ML estimates for known or invented materials (not first-principles results):

With ML-DFT (r2SCAN), we obtain for Y4TaZn10Ga2Ru3 (Cmcm) an estimated bandgap of 0.00 eV. Calculations on Mo2Se3S4 (C2) with ML-r²SCAN+rVV10 yield an estimated bandgap of 1.31 eV. With ML-DFT (r2SCAN), we obtain for Au2Cu3 (I-42m) a ρ(300 K) of 3.87 micro-ohm cm. With ML-DFT (r2SCAN), we obtain for the neutral Pt vacancy in Li2PtAg (F-43m) (Pt-rich conditions) a formation energy of 1.31 eV. With ML-r²SCAN+rVV10, we obtain for the TiTe2/ML GeSe junction an unrelaxed work of separation W_sep of 0.33 J/m^2. With ML-DFT (r2SCAN), we obtain for Ti5Pd4Cu (Pmmm) an E_f of -0.45 eV per atom. Calculations on Sr2NbN3 (C2/c) with ML-hybrid DFT (HSE06) yield an ε_∞ of 5.19. With ML-hybrid DFT (HSE06), we obtain for the (001) surface of SrSb2TeO9 (P21) (from the bulk band edges) an ionization potential (IP) of 6.89 eV.